These calculated values have been blurred a little, so none is exact.

When Si in place of Al, Ga or In at the interface of In0.5Al0.5P on In0.5Ga0.5P(001) (0.78×10¹⁴ per cm²) is treated with approximate r2SCAN meta-GGA, the interfacial segregation energy relative to bulk In<sub>0.5</sub>Al<sub>0.5</sub>P is about -0.1 eV.
At the approximate HSE06 hybrid DFT level, the interfacial segregation energy relative to bulk Si<sub>0.5</sub>Ge<sub>0.5</sub> for Tl_Ge or Tl_Si at the Si<sub>0.5</sub>Ge<sub>0.5</sub>/Si(001) interface (1.69 x 10^14 cm^-2) (remark: the alloy is an ordered stand-in) is 0.08 eV.
Based on approximate HSE06 hybrid DFT, the interfacial segregation energy relative to bulk InP for the In<sub>0.5</sub>Al<sub>0.5</sub>As/InP(001) heterojunction with an interfacial Cu interstitial (1.43 x 10^14 cm^-2) is estimated at about 0.02 eV.
With the approximate r2SCAN meta-GGA functional, the energy of segregation from the silicon interior to the interface for Na_i at the Si/Si<sub>0.75</sub>Ge<sub>0.25</sub>(001) heterointerface (1.66 x 10^14 cm^-2) (remark: the alloy is an ordered stand-in) works out to about -0.12 eV.
With exchange and correlation described by approximate r2SCAN meta-GGA, the energy of segregation from the silicon interior to the interface for Al_Ge or Al_Si at the Si<sub>0.5</sub>Ge<sub>0.5</sub>/Si(110) interface (1.19 x 10^14 cm^-2) (remark: the alloy is an ordered stand-in) is -0.4 eV.
Next is Si<sub>0.5</sub>Ge<sub>0.5</sub> on Ge(001) with a substitutional Te impurity (Ge or Si site) at the interface (1.55 x 10^14 cm^-2) (remark: the alloy is an ordered stand-in), where approximate HSE06 hybrid DFT puts the interfacial segregation energy relative to bulk Si<sub>0.5</sub>Ge<sub>0.5</sub> at about 0.13 eV.
Applied to Sn in place of Ga or In at the interface of In0.5Ga0.5As on InP(001) (0.72×10¹⁴ per cm²), approximate r2SCAN meta-GGA gives the interfacial segregation energy relative to bulk InP as about -0.1 eV.
